Estimates from a network trained on simulations for known or invented materials.

Compound  Theory  Remark  Work of separation [J/m^2]
film of antifluorite Na2Te (110) on cubic SiC2N4 (110)  ML-r2SCAN+rVV10  this method failed a lab check  0.50
film of orthorhombic P (010) on orthorhombic CaMnO3 (010)  ML-r2SCAN+rVV10  this method failed a lab check  0.90
film of rhombohedral Bi4Se3 (0001) on tetragonal AlInP2 (100) [zincblende (110)]  ML-r2SCAN+rVV10  this method failed a lab check  0.38
film of cubic LiBr (100) on cubic TiN (100)  ML-r2SCAN+rVV10  this method failed a lab check  0.51
film of rhombohedral Bi (0001) on β′-TaRu (101)  ML-r2SCAN+rVV10  this method failed a lab check  1.66
film of trigonal La2O3 (0001) on hexagonal CdSe (0001)A, fit 2  ML-r2SCAN+rVV10  this method failed a lab check  0.67
film of body-centered tetragonal In (101) on tetragonal CuGaS2 (101)  ML-r2SCAN+rVV10  this method failed a lab check  0.78
film of cubic LaCd (100) on orthorhombic SrGd2O4 (001)  ML-r2SCAN+rVV10  this method failed a lab check  1.33